Wherever a method is named below, the value is a machine-learned estimate of what it would give, not a calculation or measurement. Some random noise has been added.

[surrogate r2SCAN+rVV10] The relaxed adhesion energy (work per area to split the interface, minimized over which surface keeps the impurity) for Hf-ended SrHfO₃(101) (orthorhombic perovskite type) covered first with 3.0e14 S atoms per square centimetre and then with Sn(100) (remark: this method failed a lab check: a work of adhesion's change between two substrates) is 0.73 J/m².
What does surrogate DFT-r2SCAN give for the relaxed work of separation (cost per unit area of detaching the film, with the impurity on the more favourable face) of Rh(111) on SiO₂(111) (α-cristobalite structure) with 0.59 ML of H where the two meet (remark: not checked against measurements)? 0.4 J/m².
System: the Ag–N complex (Agᵢ–Nᵢ) in monoclinic zirconium dioxide; functional: surrogate DFT-HSE06; pairing energy (positive means attraction) for neutral defects: 3.38 eV.
For the segregation energy of Te at a site normally held by Si in the interfacial region of TaC (rock salt)/Si(100) (remark: an idealized interface), surrogate DFT-r2SCAN yields -1.8 eV.
With the surrogate DFT-HSE06 functional, the neutral-pair binding energy (positive when the pair is more stable than its separate neutral parts) for the Hf-on-W substitution and one Fe atom adsorbed on the sheet side by side in ML WS₂ works out to 2.1 eV.
Here the interstitial trapping energy (energy before capture minus energy after, neutral charge states throughout) for Cr at an interstitial site held at the Zn2V cluster in Si-I is given by surrogate DFT-HSE06 as about 2.0 eV.
Note that the surrogate DFT-HSE06 overall binding energy for a vacancy with one Zn and two Ge on neighbouring lattice sites in diamond cubic Si (Fd-3m) (remark: all defects neutral) is 2.8 eV.
Going by surrogate DFT-r2SCAN, the segregation energy (energy change on moving the dopant from inside the semiconductor to its most stable interface site) for the Si-on-Ge substitution in the interfacial region of CuAl₂/Ge(110) (remark: an idealized interface) should be -0.1 eV.
As for Pt on Ge's site next to interstitial Al in diamond-cubic Ge (Fd-3m), the Eb for neutral pair from neutral constituents (energy released on pairing) with surrogate DFT-HSE06 comes out at 1.9 eV.
Surrogate DFT-r2SCAN segregation energy for a single Nb interstitial where NbCrN meets Si(100) (remark: an idealized interface): -2.8 eV.
Question: For the selenium-antimony pair (Se<sub>O</sub>–Sb<sub>Zr</sub>) in ZrHfO<sub>4</sub> (No. 7, alloy with ordered site occupancy), what is the binding energy (positive if they attract) (between neutral defects) in surrogate DFT-HSE06? Answer: 0.4 eV.
